Output of a DFT surrogate for known or invented materials (not calculations).

monoclinic BaTc₂O₈ (No. 12) | ML-r2SCAN | electron effective mass m* 3.0 m0
crystalline IrN on amorphous HfSiO4 with 2 O/nm² between them | ML-r2SCAN (remark: a learned potential made the glass) | work of separation with slabs frozen at the interface geometry 1.44 J m⁻²
I4/mmm Sr3Ti2O7(001) on P21/c La2SiO5(100) | ML-r2SCAN+rVV10 (remark: this method failed a lab check) | W_sep 1.08 J m⁻²
tetragonal Co₁₄Al (No. 136) | ML-r2SCAN | predicted band-gap energy 0.00 eV